Estimates for ideal, clean interfaces

Fm-3m Cu(100) on Cmcm ScGe2(021) by estimated r2SCAN+rVV10 => work of separation 2.8 J/m^2
SrPd$_{2}$(110) covered by V$_{3}$Sb(110) by estimated r2SCAN+rVV10 => work of separation 3.6 J/m^2
NbIr(110) covered by As(0001) by estimated r2SCAN+rVV10 => work of separation 2.7 J/m^2
Pt(001) on Ta2C(01−11) (anti-CdI2 structure) by estimated r2SCAN+rVV10 (remark: this method has passed no lab check, and failed one on pairs that react) => work of separation 5.1 J/m^2
TaBO$_{4}$(110) covered by Zr$_{2}$Ni(110) by estimated r2SCAN+rVV10 (remark: this method failed a lab check: work of separation) => work of separation 3.2 J/m^2
BaAgSb(10$\bar{1}$0) covered by hexagonal Co(10$\bar{1}$0) by estimated r2SCAN+rVV10 (remark: this method failed a lab check: work of separation) => work of separation 1.5 J/m^2
P63/mmc Cd(0001) on Fm-3m ThN(111) by estimated r2SCAN+rVV10 => work of separation 2.1 J/m^2
Pnma NiGe(001) on Pm-3m Fe4N(100) by estimated r2SCAN+rVV10 => work of separation 3.4 J/m^2
Mg$_{2}$Sn(110) covered by bcc W(110) by estimated r2SCAN+rVV10 (remark: this method failed a lab check: work of separation) => work of separation 2.6 J/m^2
V$_{2}$AlC(0001) covered by Hf$_{2}$S(0001) by estimated r2SCAN+rVV10 => work of separation 4.4 J/m^2
Nb$_{5}$Ge$_{3}$(101) covered by tetragonal MoO$_{2}$(101) by estimated r2SCAN+rVV10 => work of separation 3.4 J/m^2
P63/mmc Mg(0001) on P-3m1 Sc2C(10-10) by estimated r2SCAN+rVV10 => work of separation 1.5 J/m^2
MnF$_{2}$(100) covered by tetragonal BaTiO$_{3}$(100) by estimated r2SCAN+rVV10 => work of separation 0.9 J/m^2
LuIr$_{2}$(110) covered by PdCoO$_{2}$(01$\bar{1}$2) by estimated r2SCAN+rVV10 => work of separation 2.8 J/m^2
Pt$_{2}$Si$_{3}$(10$\bar{1}$0) covered by Sc$_{5}$Si$_{3}$(10$\bar{1}$0) by estimated r2SCAN+rVV10 => work of separation 3.1 J/m^2
P-6m2 NbN(10-11) on I4/m Zr5Te4(110) by estimated r2SCAN+rVV10 => work of separation 2.4 J/m^2